Estimated by a model fitted to DFT

| crystal | theory | remark | interfacial work of separation [J/m²] |
|---|---|---|---|
| Mg(0001) on BaO-ended BaZrO3(001) (cubic perovskite structure) | ML-r2SCAN+rVV10 | this method failed a lab check: a work of adhesion's change between two substrates | 0.6 |
| film of R-3c LaCuO3(01-12) on I-42d CuBSe2(101) | ML-r2SCAN+rVV10 | this method failed a lab check: work of separation | 1.4 |
| film of Fm-3m Au(100) on P2/c MgWO4(110) | ML-r2SCAN+rVV10 | this method failed a lab check: work of separation | 0.5 |
| Fm-3m NiO(100) on P4/nmm LaCuOS(001) | ML-r2SCAN+rVV10 | - | 1.4 |
| film of I4/mcm W2B(101) on Fm-3m Pt(111) | ML-r2SCAN+rVV10 | - | 5.3 |
| In(101)/PtSi(111) | ML-r2SCAN+rVV10 | this method has passed no lab check, and failed one on pairs that react | 1.7 |
| Cu(001) on LiF(001) (rock salt structure) | ML-r2SCAN+rVV10 | this method failed a lab check: a work of adhesion's change between two substrates | 0.4 |
| film of Cmcm SrSn(010) on Cmcm TiSi2(021) | ML-r2SCAN+rVV10 | - | 1.2 |